Estimates, from a fitted model

ML-estimated energy gap [eV]:
As2S0.05Se2.95 (Pnma, #62): 1.80
BaN2Ti: 1.64
O6OsRb2W (P2_1/c, #14): 0.81
Hg3IPSe4: 2.21
TiO1.92S0.08: 2.80
Cl6Pb4S (Imm2, #44): 3.13
K2SnCl5.9F0.1: 4.21
GeRb2S4Sr: 3.65
CaCl2F4O2 (Pbcn, #60): 4.12
ScV0.2As0.8O3: 2.44
Al4Na3PSe12Zn2: 2.94
Bi3I2NaO4: 2.39
Ge3Mn3O12Sc2: 3.48
Ce2CsCuS4 (Cmcm, #63): 1.79
CsS0.97Te0.03: 2.37
BaBi2Nb2O9: 3.39
Ag3KNiSe5Sn: 1.01
AlNa5S4: 3.58
BaCFKO3: 6.29
Sr0.25Ca0.75CdGeS4: 2.97
Sn0.61Cd0.39Te (Fm-3m, #225): 0.45
Sn0.08Zr0.92Se2: 1.02
AuCl6Cs2Li: 2.02
BaAg2GeSe3.84S0.16 (I222): 1.57